ML-HSE06 + spin-orbit coupling gives the junction between In$_{0.75}$Ga$_{0.25}$As$_{0.4375}$P$_{0.5625}$ and AlAs$_{1-x}$P$_x$ (x = 0.4375) on InP(110) (remark: this method failed a lab check) an electron barrier from the first layer into the second of 0.35 eV. ML-r²SCAN and HSE06 gives monoclinic KLaO$_3$Pd (#12) an electronic permittivity of 4.42.